| Formula | Space group | Case | Theory | Remark | Result |
|---|---|---|---|---|---|
| Ga8SbAs7 | F-43m | Sb vacancy | ML-r2SCAN with HSE06 band edges | further charges may be stable | acceptor level (-1/0) above E_v 0.61 eV |
| RuFr4O4 | I4/m | at T = 300 K | ML-r²SCAN | - | κ_L (isotopically pure) 0.92 W m-1 K-1 |
| W3Sr on amorphous HfSiO4 | - | - | ML-r²SCAN | a learned potential made the glass | rigid work of separation 2.00 J m⁻² |
| Zn2Mg3Sr | P6/mmm | - | ML-r²SCAN | - | Drude plasma energy ħΩ_p 5.13 eV |
| Pt2Re2CdZnTa2 | F-43m | - | ML-r²SCAN | - | shear modulus G 73 GPa |
| In0.5Al0.1875Ga0.3125As/InxGa1−xAs (x = 0.625) interface grown on InP(001) | - | - | ML-HSE06 + SOC | this method failed a lab check | band offset VBM(first layer) − VBM(second layer) -0.13 eV |
| Zr8GaSb2RuO16 | Pm | - | ML-r2SCAN+U | - | shear modulus G 59 GPa |
| Nb3V/a-HfO2 | - | - | ML-r²SCAN | a learned potential made the glass | rigid work of separation 3.22 J m⁻² |
| SnCuBi | F-43m | (110) surface | an ML model of the study of adsorption in HSE06+D4 (starting from r2SCAN's structures) | - | OH adsorption energy (HSE06+D4) 0.13 eV |
| ML tin monoxide on an iridium oxide (110) electrode | - | - | ML-r2SCAN+rVV10 with HSE06 band edges | this method failed a lab check | n-type barrier height 2.24 eV |
| TiCd2O4 | P4322 | neutral vacant oxygen site, O-rich | ML-r²SCAN | - | energy of formation 3.86 eV |
| ScVTe2O8 | P21/c | - | ML-r2SCAN+rVV10 | - | shear modulus G 32.6 GPa |
| R-3m Ti8C5(0001) on P63mc CdS(10-10) | - | - | ML-r2SCAN+rVV10 | this method failed a lab check | work of separation W_sep 2.75 J m⁻² |
| silver indium oxide (01-12) (R-3m) grown on KYS2(10-14) (R-3m) | - | - | ML-r2SCAN+rVV10 with HSE06 band edges | - | band offset VBM(film) − VBM(substrate) -0.26 eV |
| Mn3BaS4 | P21/m | - | ML-r2SCAN+rVV10, without spin-orbit coupling, over all directions | - | electron effective mass m* 1.98 mₑ |
| Mn3SrO8 | P21/m | (100)-oriented surface, from the bulk band edges | ML-r2SCAN+U | - | ionisation energy 5.46 eV |